Rough figures, taken from calculations and perturbed at random

We ran approximate HSE06 on a sodium interstitial beside an Au_Si substitution in silicon and found that its binding energy (positive if they attract) (Au_Si(-1) + Na_i(+1) → Au_Si–Na_i(0)) is 0.53 eV.

We ran approximate HSE06 on a nearest-neighbor pair of a Mg_Si substitution and a Ge_Si substitution in 4H-SiC and found that its defect-pair binding energy for Ge_Si(0) + Mg_Si(+1) → Ge_Si–Mg_Si(+1) is -0.59 eV.

We ran approximate HSE06 on the N-on-O substitution next to Si occupying one Hf site in o-HfO2 (Pca21) (remark: N_O–Si_Hf(+5) has rearranged away from the named sites; N_O–Si_Hf(+5) may not be converged; the host may rearrange around N_O(+5); N_O(+5) may not be converged) and found that its association energy for N_O(+5) + Si_Hf(0) → N_O–Si_Hf(+5) is 3.01 eV.

We ran approximate HSE06 on a C atom at an interstitial site beside a S atom occupying a C site in diamond (C) (remark: the host may rearrange around S_C–C_i(0)) and found that its transition level above valence band (+1/0) is 0.89 eV.